Machine-learning estimates, not calculations

A Sn substitutional on Al next to a Se substitutional on O in α-Al2O3 was studied in estimated hybrid DFT (HSE06) (remark: shallow levels aren't counted), where its E(+2/+1) - E_VBM equals 1.25 eV.
Within estimated hybrid DFT (HSE06), interstitial Br diffusion in zinc-blende BN (+3 charge state) is found to have a migration barrier of 3.55 eV.